None of the values below was calculated or measured; each is a machine-learned estimate of what the named method would yield. Some random noise has been added.

If you need the work of separation (relaxed separated slabs minus the joined interface, per unit area, with the impurity on its preferred side) for the Ti(0001)/HfC(001) interface after the addition of an amount of chlorine equivalent to 0.60 ML (remark: not checked against measurements), ML-predicted r2SCAN gives 0.3 J m⁻².
Our ML-predicted HSE06 estimate of the binding energy (positive if they attract) (between neutral defects) for Si on S's site next to interstitial Na in zinc-blende ZnS (F-43m) is 2.9 eV.
ML-predicted HSE06 predicts the E_bind (positive means attraction) for neutral defects for the (Ni_Ge–W_Si) defect complex in zinc-blende Si0.5Ge0.5 (an ordered alloy) to be 0.86 eV.
Based on ML-predicted HSE06, the interstitial-to-cluster binding energy for the Sc_i defect trapped by a monovacancy with three Be substituted in its first shell in diamond cubic silicon (Fd-3m) (remark: all defects neutral) is estimated at 3.0 eV.
The value we adopt for the ML-predicted r2SCAN interface segregation energy of the gold interstitial in the interfacial region of NbS (relaxed from COD 1539266)/Si(100) (remark: an idealized interface) is -2.0 eV.
We report the ML-predicted r2SCAN+rVV10 relaxed separation work (lower of the values for leaving the impurity on the film or on the substrate) for Ir(001) bonded to Li2CO3(001) with 9.7 carbon atoms per square nanometre in between (remark: this method failed a lab check: a work of adhesion's change between two substrates) as about 0.5 J m⁻².
The ML-predicted HSE06 result for the pair binding energy for neutral defects (> 0 is attractive) of Bi on Ga's site next to interstitial Zr in zinc-blende GaAs (F-43m) is 1.22 eV.
Q: What is the ML-predicted r2SCAN relaxed film-substrate work of separation for the Os(0001)/B-terminated NbB2(0001) stack with an amount of aluminum equivalent to 0.22 ML between the layers (remark: not checked against measurements)? A: 1.54 J m⁻².
When the Cl_i–Br_O complex in wurtzite BeO (P6_3mc) is treated with ML-predicted HSE06, the pairing energy (neutral defects, isolated defects minus complex) is 4.5 eV.
As for Ru on Ge's site next to interstitial Zn in diamond-cubic Ge (Fd-3m), the association energy for neutral defects (energy released on pairing) with ML-predicted HSE06 comes out at about 2.19 eV.
The ML-predicted r2SCAN number for the relaxed separation energy per unit area of the W(110)/La2SiO5(-101) junction incorporating an amount of phosphorus equivalent to 0.24 ML (remark: not checked against measurements) is 0.28 J m⁻².
[ML-predicted r2SCAN] The relaxed film-substrate work of separation for Mo(110) on Sr-terminated SrHfO3(010) with chlorine at an areal density of 4.5 nm^-2 trapped beneath the film (remark: not checked against measurements) is about 0.04 J m⁻².
Question: For a substitutional gallium atom at the buried interface of YGe-covered Si(111) (remark: an idealized interface), what is the interface segregation energy (referenced to the dopant inside the semiconductor, negative if the best interface site attracts it) in ML-predicted r2SCAN? Answer: -1.3 eV.
The short answer is that the ML-predicted r2SCAN+rVV10 relaxed interfacial work of separation for the Al3Sc(111)/WSi2(001) stack with carbon at a coverage of 0.33 ML between the layers (remark: this method has passed no lab check, and failed one on pairs that react) is 2.72 J m⁻².
This section concerns a vacancy of N next to interstitial Sc in h-BN (P63/mmc), whose pairing energy for neutral defects (positive means attraction) in ML-predicted HSE06 is 3.3 eV.
